Crystal & Functional & Remark & Dens. [g/cc] \\
\hline
amorphous Cr46Ca44Si10 oxide & ML-r2SCAN+rVV10 & a learned potential made the glass & 3.77 \\
amorphous W69Sc31 oxide & ML-r2SCAN+rVV10 & a learned potential made the glass & 5.31 \\